Estimates for ideal, clean interfaces

We ran estimated r2SCAN+rVV10 on Fm-3m LaMg3(100) deposited on Fm-3m HfC(100) and found that its work of interfacial separation is 2.16 J m-2. When P-6m2 WC(10-10) on I4/m Ga2Te5(101) is calculated with estimated r2SCAN+rVV10 (remark: this method failed a lab check: work of separation), the work of interfacial separation is 1.11 J m-2. We ran estimated r2SCAN+rVV10 on P-3m1 Ta2C(01-11) deposited on C2/m AlNbO4(20-1) (remark: this method failed a lab check: work of separation) and found that its work of interfacial separation is 1.11 J m-2. We ran estimated r2SCAN+rVV10 on Pm-3m LuMg(110) deposited on Pm-3n W(110) and found that its work of interfacial separation is 3.83 J m-2. We ran estimated r2SCAN+rVV10 on F-43m YNiBi(100) deposited on P21/c HfO2(11-1) and found that its work of interfacial separation is 1.34 J m-2. We ran estimated r2SCAN+rVV10 on P63/mmc Ti3SiC2(0001) deposited on Immm Ti3B4(001) and found that its work of interfacial separation is 4.11 J m-2. We ran estimated r2SCAN+rVV10 on Pnma Ni3B(010) deposited on P-6m2 MoP(0001) and found that its work of interfacial separation is 5.09 J m-2. When Pnnm OsSb2(110) deposited on P42/mnm GeO2(110) is calculated with estimated r2SCAN+rVV10, the work of interfacial separation is 0.49 J m-2.